Predictions of a model fitted to DFT for real and hypothetical materials:

HoHfMnP3S9 (P-4n2)
functional: ML-r²SCAN+rVV10
shear modulus: 21.1 GPa

Ca3Ag2Al (P4/mmm)
functional: ML-r²SCAN
shear modulus: 21.1 GPa